Estimates for ideal, clean interfaces

compound & theory & remark & result \\
\hline
film of CuAu(110) on RuAl$_{2}$(001) & ML-estimated r2SCAN+rVV10 & this method failed a lab check: work of separation & work of separation (WoS) 3 J/m^2 \\
film of Sr$_{3}$SnO(100) on Ni$_{3}$Ge(100) & ML-estimated r2SCAN+rVV10 & - & work of separation (WoS) 2.8 J/m^2 \\
P-3m1 Ta2C(0001) on F-43m GaAs(110) & ML-estimated r2SCAN+rVV10 & this method failed a lab check: work of separation & work of separation (WoS) 2.8 J/m^2 \\
film of LiPd(10$\bar{1}$0) on Y$_{5}$Si$_{3}$(10$\bar{1}$0) & ML-estimated r2SCAN+rVV10 & - & work of separation (WoS) 3 J/m^2 \\
Im-3m W(110) on Cmcm CrB(021) & ML-estimated r2SCAN+rVV10 & - & work of separation (WoS) 6.2 J/m^2 \\
film of YCuO$_{2}$(11$\bar{2}$0) on MgO(100) & ML-estimated r2SCAN+rVV10 & - & work of separation (WoS) 1.1 J/m^2 \\
film of Al(110) on KI(110) & ML-estimated r2SCAN+rVV10 & this method failed a lab check: work of separation & work of separation (WoS) 0.3 J/m^2 \\
film of Ag(110) on AcH$_{2}$(110) & ML-estimated r2SCAN+rVV10 & - & work of separation (WoS) 1.8 J/m^2 \\
Im-3m Na(110) on Fd-3m SrPd2(100) & ML-estimated r2SCAN+rVV10 & - & work of separation (WoS) 1.2 J/m^2 \\
Sb(0001) coating on SrSnO$_{3}$(001) & ML-estimated r2SCAN+rVV10 & this method failed a lab check: a work of adhesion's change between two substrates & interfacial cleavage energy 0.6 J/m^2 \\
R-3c InF3(0001) on P3121 AlPO4(0001) & ML-estimated r2SCAN+rVV10 & - & work of separation (WoS) 2.3 J/m^2 \\
film of δ-NbN(100) on Ta$_{2}$Ni(211) & ML-estimated r2SCAN+rVV10 & - & work of separation (WoS) 3.3 J/m^2 \\
film of Pd$_{3}$Sn(100) on YPd$_{3}$(110) & ML-estimated r2SCAN+rVV10 & - & work of separation (WoS) 3.1 J/m^2 \\
P42/mnm MoO2(100) on Cmcm Nb2B3(010) & ML-estimated r2SCAN+rVV10 & - & work of separation (WoS) 3 J/m^2 \\
film of Ti$_{2}$AlC(0001) on SrH$_{2}$(011) & ML-estimated r2SCAN+rVV10 & this method failed a lab check: work of separation & work of separation (WoS) 2 J/m^2 \\
film of CoPt(100) on Ba$_{2}$ZnAs$_{2}$(010) & ML-estimated r2SCAN+rVV10 & this method failed a lab check: work of separation & work of separation (WoS) 1.7 J/m^2 \\